crystal  space group  functional  result
Sc3CoC4 deposited on N-terminated diamond(100)  -  ML-r²SCAN  interfacial energy per unit area (γ_int) 1.6 J/m²
(11-21) hexagonal intermetallic KNi3Hg2 surface  No. 191  ML-r²SCAN  E_vac − EF 3.5 eV